Machine-learning estimates for real and hypothetical materials (not first-principles results)

Crystal; Functional; Remark; Result
potassium niobate/K₀.₅Ag₀.₅Ta₀.₂₅Nb₀.₇₅O₃ grown on BaTiO₃(001); an ML model of a dielectric-dependent hybrid+SOC; this method failed a lab check; ΔE_c (K₀.₅Ag₀.₅Ta₀.₂₅Nb₀.₇₅O₃ relative to KNbO₃) 0.1 eV
β-Al₀.₂₅In₀.₂₅Ga₁.₅O₃/β-Al₀.₅In₀.₅GaO₃ grown on β-Al₀.₅Ga₁.₅O₃(010); an ML model of a dielectric-dependent hybrid+SOC; this method failed a lab check; ΔE_c (β-Al₀.₅In₀.₅GaO₃ relative to β-Al₀.₂₅In₀.₂₅Ga₁.₅O₃) -0.1 eV
β-AlIn0.5Ga0.5O3/β-Al1.25In0.25Ga0.5O3 on β-Ga2O3(−201); an ML model of a dielectric-dependent hybrid+SOC; this method failed a lab check; ΔE_c (β-Al₁.₂₅In₀.₂₅Ga₀.₅O₃ relative to β-AlIn₀.₅Ga₀.₅O₃) 0.5 eV
SrZr₀.₇₅Hf₀.₂₅O₃/Ba₀.₅Pb₀.₅HfO₃ grown on PrScO₃(001); an ML model of a dielectric-dependent hybrid+SOC; this method failed a lab check; ΔE_c (Ba₀.₅Pb₀.₅HfO₃ relative to SrZr₀.₇₅Hf₀.₂₅O₃) -1.0 eV
SrSn₀.₂₅Ti₀.₇₅O₃/lead hafnate grown on Ba₀.₅Pb₀.₅TiO₃(001); an ML model of a dielectric-dependent hybrid+SOC; this method failed a lab check; ΔE_c (PbHfO₃ relative to SrSn₀.₂₅Ti₀.₇₅O₃) 0.2 eV
Y₀.₅Bi₀.₅Al₀.₅Lu₀.₅O₃/sodium tantalate grown on SrTiO₃(001); an ML model of a dielectric-dependent hybrid+SOC; this method failed a lab check; ΔE_c (NaTaO₃ relative to Y₀.₅Bi₀.₅Al₀.₅Lu₀.₅O₃) -0.8 eV
β-Al₀.₂₅In₀.₅Ga₁.₂₅O₃/β-AlGaO₃ grown on β-Al₀.₇₅In₀.₅Ga₀.₇₅O₃(010); an ML model of a dielectric-dependent hybrid+SOC; this method failed a lab check; ΔE_c (β-AlGaO₃ relative to β-Al₀.₂₅In₀.₅Ga₁.₂₅O₃) 1.2 eV
SrZr₀.₇₅Hf₀.₂₅O₃/barium zirconate grown on KTaO₃(001); an ML model of a dielectric-dependent hybrid+SOC; this method failed a lab check; ΔE_c (BaZrO₃ relative to SrZr₀.₇₅Hf₀.₂₅O₃) -0.7 eV